Machine-learning estimates

compound, functional, interfacial energy [J m⁻²]
Ni2B contact on H-terminated diamond(110), ML-DFT (r2SCAN), 1.5
CuGa2 contact on CdTe(001), ML-DFT (r2SCAN), 0.6
Y5Si3 on In2AsP(001), ML-DFT (r2SCAN), -1.3
MoN on H-terminated diamond(111), ML-DFT (r2SCAN), -2.7
CuS contact on InGaAs2(001), ML-DFT (r2SCAN), 0.3
Ni2In contact on InAlAs2(001), ML-DFT (r2SCAN), 0.4
FeSn contact on β-Ga2O3(001), ML-DFT (r2SCAN), 1.7
"Ti5Sn3 contact on Si(110), with interfacial Sn", ML-DFT (r2SCAN), 0.1
Cd contact on GaN(0001), ML-DFT (r2SCAN), 1.2
YSb contact on Si(001), ML-DFT (r2SCAN), 1.0
ZrGe2 contact on InAs(001), ML-DFT (r2SCAN), 0.0
Ti3Pt5 contact on BAs(001), ML-DFT (r2SCAN), 1.1
ScIr contact on BeTe(001), ML-DFT (r2SCAN), 0.6
PdSn3 contact on Ga2AsP(110), ML-DFT (r2SCAN), 0.7
Y3Si5 on CdZnTe2(001), ML-DFT (r2SCAN), -0.1
TiRe on diamond(001), ML-DFT (r2SCAN), 3.3
TiGe2 on Ga2AsP(001), ML-DFT (r2SCAN), 0.9
Pt2Ge contact on GaN(10-10), ML-DFT (r2SCAN), 1.1
ZrGa contact on Ga2AsP(001), ML-DFT (r2SCAN), 0.0
V3Sb contact on GaP(110), ML-DFT (r2SCAN), 0.7
Pd3Pb contact on Ga2AsP(001), ML-DFT (r2SCAN), 0.3
VCoSi on O-terminated diamond(111), ML-DFT (r2SCAN), -4.0
HfMo2 on N-terminated diamond(001), ML-DFT (r2SCAN), 2.1
ZrGa contact on Ge(001), ML-DFT (r2SCAN), 0.2